Learned estimates of DFT results for materials that may not exist.

ML-r2SCAN on a learned potential's paths run on Sr3NbV2PO13 in C2, Sr migration by the vacancy mechanism, charge: 2, path: the easiest finished: E_mig = 1.58 eV
ML-r2SCAN on a learned potential's paths run on SrRh5Sb3 in Cmcm, Sb migration by the interstitial mechanism, path: the easiest finished: E_mig = 0.95 eV
ML-r2SCAN on a learned potential's paths run on Sc₅Ge₃ in P6₃/mcm, Sc diffusion via vacancies, path: the easiest finished: E_mig = 1.34 eV
ML-HSE06 on a learned potential's paths run on RaSiO₃ in P2₁2₁2₁, Ra diffusion via vacancies, ion charge: 2, path: the easiest finished: E_mig = 0.90 eV
ML-r2SCAN on a learned potential's paths run on In3Sn8Ir2Pt3Rh4 in P-1, Rh migration by the vacancy mechanism, path: the easiest finished: E_mig = 2.40 eV
ML-HSE06 on a learned potential's paths run on AlS (aluminum monosulfide) in Pnnm, S diffusion via vacancies, ion charge: -2, path: the easiest finished: E_mig = 1.19 eV
ML-HSE06 on a learned potential's paths run on Ca₂PtO₄ in P6̄2m, migration of the Ca interstitial, ion charge: 1, path: the easiest finished: E_mig = 0.51 eV
ML-HSE06 on a learned potential's paths run on La4Y4Cu5O15 in C2, La migration by the interstitial mechanism, charge: 3, path: the easiest finished: E_mig = 2.27 eV
ML-HSE06 on a learned potential's paths run on MgGeO₃ (magnesium metagermanate) in R3̄, Mg diffusion via vacancies, ion charge: 2, path: the easiest finished: E_mig = 1.15 eV
ML-r2SCAN on a learned potential's paths run on Sr₄PaNp₃N₈ in R3̄m, N diffusion via vacancies, path: the easiest finished: E_mig = 1.98 eV
ML-HSE06 on a learned potential's paths run on Cu₃NbTeSe₃ in R3m, migration of the Cu interstitial, ion charge: 1, path: the easiest finished: E_mig = 0.28 eV
ML-r2SCAN on a learned potential's paths run on ScMnFeB₂ in I4̄m2, B diffusion via vacancies, path: the easiest finished: E_mig = 2.27 eV